Estimated by a model fitted to DFT

Within estimated HSE, silver interstitial migration in bixbyite In₂O₃ (2+ charge state) is found to have a migration barrier of 0.82 eV.
The calcium–chlorine complex (Ca_Ga–Clᵢ) in monoclinic Ga₂O₃ was studied in surrogate HSE, where its complex binding energy (positive means attraction) for Ca_Ga′ + Clᵢ× -> (Ca_Ga–Clᵢ)′ equals 0.48 eV.
The tellurium–fluorine complex (Te_O–Fᵢ) in monoclinic HfO₂ was studied in ML-HSE, where its complex binding energy (positive means attraction) for Te_O•••••• + Fᵢ× -> (Te_O–Fᵢ)•••••• equals 1.69 eV.
The silver–germanium complex (AgSi–GeSi) in c-Si was studied in ML-predicted HSE, where its complex binding energy (positive means attraction) for Ag_Si• + Ge_Si× -> (Ag_Si–Ge_Si)• equals 0.14 eV.
Within ML-predicted HSE, B on Be's site next to Si on Be's site in wurtzite BeO [P63mc] is found to have a complex binding energy (positive means attraction) for neutral pair from neutral constituents of 1.33 eV.
Within ML-HSE, the gallium–nitrogen complex (Ga_Si–Nᵢ) in 4H-SiC [P6₃mc] (remark: shallow levels aren't counted) is found to have a (2+/+) thermodynamic transition level below the conduction band edge of 3.03 eV.
Within ML-HSE, Sn on Al's site next to Zn on Al's site in wurtzite AlN [P63mc] (remark: shallow levels aren't counted) is found to have a (+/0) thermodynamic transition level above the valence band edge of 0.41 eV.
Within ML-HSE, the silver–indium complex (AgGa–InGa) in α-GaN is found to have a complex binding energy (positive means attraction) for neutral pair from neutral constituents of 0.02 eV.
Te on As's site next to interstitial Li in zinc-blende GaAs [F-43m] was studied in ML-HSE, where its complex binding energy (positive means attraction) for Te_As• + Liᵢ• -> (Te_As–Liᵢ)•• equals -0.34 eV.
The arsenic–nickel complex (AsIn–NiIn) in zincblende InP was studied in surrogate HSE (remark: shallow levels aren't counted), where its (+/0) thermodynamic transition level above the valence band edge equals 0.86 eV.
Within ML-HSE, the calcium–tellurium complex (CaAl–TeO) in θ-Al₂O₃ is found to have a complex binding energy (positive means attraction) for p-type limit, E_F = E_v of 3.39 eV.
Within surrogate HSE, Na on Zn's site next to Ta on Zn's site in zinc-blende ZnS [F-43m] is found to have a complex binding energy (positive means attraction) for Na_Zn′ + Ta_Zn• -> (Na_Zn–Ta_Zn)× of 0.51 eV.
The copper–beryllium complex (Cu_Zn–Beᵢ) in wurtzite ZnO [P6₃mc] was studied in ML-predicted HSE, where its complex binding energy (positive means attraction) for Cu_Zn× + Beᵢ•• -> (Cu_Zn–Beᵢ)•• equals 0.38 eV.
The scandium–tantalum complex (ScW–TaW) in 2H-WSe₂ was studied in ML-HSE, where its complex binding energy (positive means attraction) for Sc_W× + Ta_W′ -> (Sc_W–Ta_W)′ equals 0.11 eV.
Within estimated HSE, Ga on Zn's site next to K on Ga's site in InGaZnO4 [P2/m] (an ordered alloy) (remark: shallow levels aren't counted) is found to have a (0/−) thermodynamic transition level above the valence band edge of 0.95 eV.
The aluminum–gallium complex (AlC–GaC) in C [Fd-3m] was studied in ML-predicted HSE, where its complex binding energy (positive means attraction) for Al_C× + Ga_C× -> (Al_C–Ga_C)× equals 2.89 eV.
Tin interstitial migration in zincblende AlAs (neutral charge state) was studied in ML-predicted r²SCAN, where its migration barrier equals 1.08 eV.
The tin–hydrogen complex (Sn_Mg–Hᵢ) in rocksalt MgO was studied in ML-estimated HSE, where its complex binding energy (positive means attraction) for E_F = E_v + E_g/2 equals -0.87 eV.
Within ML-estimated r²SCAN, Cu migration by the interstitial mechanism in BN [P63/mmc] (hexagonal, charge +2) is found to have a migration barrier of 0.29 eV.
Within ML-HSE, the palladium–fluorine complex (Pd_Ge–Fᵢ) in diamond-cubic Ge [Fd-3m] (remark: shallow levels aren't counted) is found to have a (0/−) thermodynamic transition level above the valence band edge of 0.2 eV.
Within estimated HSE, the chlorine–sodium complex (Cl_O–Naᵢ) in monoclinic ZrO₂ is found to have a complex binding energy (positive means attraction) for Cl_O× + Naᵢ• -> (Cl_O–Naᵢ)• of 0.18 eV.
Phosphorus interstitial migration in rutile GeO₂ (1- charge state) was studied in ML-HSE, where its migration barrier equals 1.48 eV.
In on Hf's site next to Na on Hf's site in HfZrO4 [Pc] (an ordered alloy) was studied in estimated HSE, where its complex binding energy (positive means attraction) for In_Hf′ + Na_Hf′′′ -> (In_Hf–Na_Hf)′′′′ equals -0.38 eV.
Within surrogate r²SCAN, Cr migration by the interstitial mechanism in Si3N4 [P63/m] (β-phase, charge 0) is found to have a migration barrier of 0.38 eV.